# Estimates from a network trained on simulations for materials that may not exist

ML-r²SCAN predicts that Zr-N glass (47 at.% N, balance Zr) (remark: a learned potential made the glass) has a gravimetric density of 6.29 g/cc.

ML-r2SCAN+rVV10 predicts that Si26.5Zr6.4B2.2Mg2.2O45.1N17.5 glass (remark: a learned potential made the glass) has a formation energy per atom (E_form) of -2.45 eV per atom.

ML-r²SCAN gives (Al0.95Y0.05)2O3 glass (remark: a learned potential made the glass) a zero-frequency dielectric constant of 9.0.

ML-r2SCAN+rVV10 with HSE06 band edges predicts that a Sn (100)/rhombohedral trifluoride-type AlF3 (11−20) stack has an n-SBH of 1.35 eV.

ML-r²SCAN gives a tetragonal CuZrSiAs(001) slab [P4/nmm] a NH3 adsorption energy (r2SCAN) of -0.97 eV.

ML-r2SCAN+U predicts that a monoclinic cobalt iron fluoride CoFe2F8(10-1) slab [C2/m] has an ionization energy of 7.68 eV.

ML-r²SCAN gives rhombohedral Ta7ErLi7SiP21 [R-3m] (remark: 4f levels left out) an estimated VBM–CBM gap of 0.00 eV.

ML-DD-RSH-CAM gives the La self-interstitial in tetragonal LaOCl (lanthanum oxychloride) [P4/nmm] (remark: further charges may be stable) a trap level Et − Ev (+1/0) of 5.62 eV.